The numbers that follow are not calculations or measurements: all are machine-learned estimates of what the specified method would give. Some random noise has been added.

Question: For Cu(111)/AlF3(01-12) (rhombohedral trifluoride structure) with a sheet density of 4.2e14 P atoms per cm² between film and substrate (remark: this method failed a lab check: a work of adhesion's change between two substrates), what is the relaxed work of separation in surrogate r2SCAN+rVV10? Answer: about 0.52 J/m2.
Density functional theory with surrogate r2SCAN+rVV10 puts the relaxed work of separation (impurity left on the energetically preferred surface) for Sc(0001) on VB(111) (CrB structure) with 6.9 atoms of S per square nanometre trapped beneath the film (remark: this method has passed no lab check, and failed one on pairs that react) at 3.5 J/m2.
For Bi(0001) bonded to anti-rutile-type Ti2N(111) with 5.5 atoms/nm² of P in between (remark: this method has passed no lab check, and failed one on pairs that react), we find the surrogate r2SCAN+rVV10 relaxed separation energy per unit area to be 0.49 J/m².
The surrogate r2SCAN+rVV10 relaxed work of adhesion for a layer of Mo(110) on a substrate of LiF(001) (rock salt structure) with 7.9e14 P atoms per square centimetre sandwiched between them (remark: this method failed a lab check: a work of adhesion's change between two substrates) is 0.3 J/m2.
When an interface holding 2.3e14 O atoms per square centimetre between In(101) and β-gallia-type Al2O3(100) (remark: not checked against measurements) is treated with surrogate r2SCAN, the relaxed work of separation (impurity left on the energetically preferred surface) is 0.24 J/m².
Using surrogate r2SCAN+rVV10, we find that the film-substrate work of separation (including relaxation, with the impurity remaining on the surface where it is more stable) for the Al(111)/Si3N4(10-10) (β-silicon nitride structure) boundary decorated with 5.7e14 Mn atoms per square centimetre (remark: this method failed its lab check) is 3.0 J/m².
For a system consisting of W(110) on molybdenum disilicide-type WSi2(110) with F at 8.5 atoms per nm² between them (remark: not checked against measurements), the surrogate r2SCAN separation energy per unit area (after relaxation, impurity kept on the side that minimizes the energy) is 0.8 J/m2.
The separation energy per unit area (after relaxation, impurity kept on the side that minimizes the energy) for ThO2(110) (fluorite structure) coated with TiN(001), with 0.38 ML of H at the boundary (remark: this method failed a lab check: a work of adhesion's change between two substrates), according to surrogate r2SCAN+rVV10, is 1.33 J/m2.
The value we adopt for the surrogate r2SCAN relaxed adhesion energy (work per area to split the interface, minimized over which surface keeps the impurity) of Ti-ended TiB2(0001) (aluminium diboride structure) covered first with N at a coverage of 1/4 ML and then with Be(0001) (remark: not checked against measurements) is about 3.7 J/m².
Based on surrogate r2SCAN+rVV10, the interfacial work of separation for Fe(110)/Co-ended FeSi-type CoSi(111) with C at 1/3 monolayer coverage between film and substrate (remark: this method has passed no lab check, and failed one on pairs that react) is estimated at 3.2 J/m2.
If you need the relaxed film-substrate work of separation for an interface holding 7.5e14 S atoms per square centimetre between Ir(111) and OsB2(210) (ruthenium diboride structure) (remark: not checked against measurements), surrogate r2SCAN gives 0.89 J/m2.
Within surrogate r2SCAN, the relaxed separation work (lower of the values for leaving the impurity on the film or on the substrate) for Ta-ended ε-TaN-type TaN(0001) coated with Ag(111), with an amount of Mn equivalent to 1/4 ML at the boundary (remark: not checked against measurements) comes to about 2.6 J/m2.
